Machine-learning estimates, not calculations

Within ML-HSE06, a Ge–Sr defect pair (Ge<sub>Ga</sub>–Sr<sub>Ga</sub>) in gallium antimonide is found to have an E<sub>b</sub> (neutral pair from neutral constituents, isolated defects minus complex) of 1.03 eV.